Neural-network predictions for real and hypothetical materials.

Interstitial Al in Sr7Mn2AlSnH15 [Cm] was studied in ML-DD-RSH-CAM (remark: further charges may be stable), where its (+/0) level relative to the valence band maximum equals 1.94 eV. Within ML-HSE06 hybrid DFT, an arsenic vacancy defect in ordered GaAs₀.₈₇₅P₀.₁₂₅ [F-43m] (remark: further charges may be stable) is found to have a (+/0) level relative to the valence band maximum of 0.92 eV.